Properties predicted by machine learning (not simulated directly)

compound & symmetry & functional & remark & result \\
\hline
ThCaN2 & R-3m & ML-r2SCAN+rVV10 & - & formation energy per atom -1.68 eV per atom \\
GaMn2Mg(001) slab & P4mm & ML-r2SCAN & - & surface energy σ 1.01 J m-2 \\
TiCuLi2O4 & P2/m & ML-r2SCAN+U & - & K0 122 GPa \\
a-SiO2/a-HfO2 (oxide layer: 75% Bi + 25% Ce) & - & ML-r2SCAN & a learned potential made the glass; this method failed a lab check; the HfO2 is largely crystalline & ΔVth -0.640 V \\